Machine-learning estimates, not calculations

* MoS2, Ru_i, q = +2, bulk 2H: ML-predicted HSE06 migration barrier 1.39 eV
* TiO2, Ni_i [+4], rutile: ML-r2SCAN kinetic barrier to long-range diffusion 2 eV
* LaAlO3 (R-3c), +1 state of B atom at an interstitial site, rhombohedral: ML-predicted r2SCAN migration energy 1.56 eV
* 4H-SiC, Cr on Si moving with a neighbouring V_Si carrying total charge -1: estimated r2SCAN migration barrier 3.99 eV
* rhombohedral YOF, Si atom at an interstitial site [0]: surrogate r2SCAN hopping barrier for long-range diffusion 1.42 eV
* BN (P63/mmc), Ru migration by the interstitial mechanism, hexagonal, charge 0: surrogate r2SCAN long-range migration barrier 0.36 eV
* In2O3 (Ia-3), H migration by the interstitial mechanism, bixbyite, charge +1: ML-predicted HSE06 migration enthalpy 0.89 eV
* InGaZnO4, +5 state of mobile interstitial As, ordered crystalline: ML-estimated HSE06 hopping barrier for long-range diffusion 2.03 eV
* GeO2 (P42/mnm), interstitial bromine diffusion, rutile, charge -1: ML-r2SCAN migration barrier 0.44 eV
* zinc-blende AlAs, interstitially diffusing Mo carrying total charge +4: surrogate r2SCAN migration barrier 1.82 eV
* HfSiO4, interstitial Ar atoms in the 0 charge state, zircon-type: surrogate r2SCAN hopping barrier for long-range diffusion 0.17 eV
* ZrO2, Co_i, q = +3, tetragonal: ML-predicted r2SCAN long-range migration barrier 2.73 eV